Machine-learning estimates, not calculations

compound; symmetry; case; method; result
diamond cubic Si; Fd-3m, cubic; nearest-neighbor Cu_i–F_Si pair; estimated HSE06 hybrid DFT; pair binding energy for neutral pair from neutral constituents (positive means attraction) 1.74 eV
rutile TiO2; P42/mnm; Y on Ti's site next to interstitial Na; estimated HSE06 hybrid DFT; pair binding energy for Y_Ti⁻ + Na_i⁺ ⇌ (Y_Ti–Na_i)⁰ (positive means attraction) 0.02 eV
zinc-blende GaAs; F-43m; In on Ga's site next to interstitial Co; ML-predicted HSE06 hybrid DFT; pair binding energy for neutral pair from neutral constituents (positive means attraction) 0 eV
baddeleyite-type HfO2; -; nearest-neighbor Li_i–W_Hf pair; ML-estimated HSE06 hybrid DFT; pair binding energy for W_Hf²⁺ + Li_i⁺ ⇌ (W_Hf–Li_i)³⁺ (positive means attraction) -0.2 eV
beta-Ga2O3; C2/m; As on O's site next to interstitial vanadium (V, which isn't a vacancy); estimated HSE06 hybrid DFT; pair binding energy for As_O⁴⁺ + vanadium_i³⁺ ⇌ (As_O–vanadium_i)⁷⁺ (positive means attraction) -2.21 eV
diamond-cubic Ge; -; nearest-neighbor Te_Ge–As_Ge pair; ML-predicted HSE06 hybrid DFT; pair binding energy for As_Ge⁺ + Te_Ge²⁺ + e⁻ ⇌ (As_Ge–Te_Ge)²⁺ (positive means attraction) -0.25 eV
2H-WS2; P63/mmc; Al on W's site next to interstitial H; ML-estimated HSE06 hybrid DFT; pair binding energy for EF at the CBM (positive means attraction) 1.22 eV
tetragonal rutile SnO2; -; nearest-neighbor Te_O–F_O pair; estimated HSE06 hybrid DFT; pair binding energy for neutral pair from neutral constituents (positive means attraction) 0.41 eV
alpha-quartz SiO2; P3221, trigonal; nearest-neighbor O_i–C_i pair; estimated HSE06 hybrid DFT; pair binding energy for C_i⁰ + O_i⁻ ⇌ (C_i–O_i)⁻ (positive means attraction) 3.14 eV
cubic diamond (C); -; nearest-neighbor K_i–F_C pair; ML-estimated HSE06 hybrid DFT; pair binding energy for EF at the CBM (positive means attraction) 5.35 eV
hexagonal GeO2; -; nearest-neighbor Li_Ge–C_O pair; ML-predicted HSE06 hybrid DFT; pair binding energy for C_O⁰ + Li_Ge³⁻ ⇌ (C_O–Li_Ge)³⁻ (positive means attraction) 0 eV
bixbyite In2O3; Ia-3; Ga on In's site next to interstitial N; ML-estimated HSE06 hybrid DFT; pair binding energy for Ga_In⁰ + N_i⁻ ⇌ (Ga_In–N_i)⁻ (positive means attraction) 0.28 eV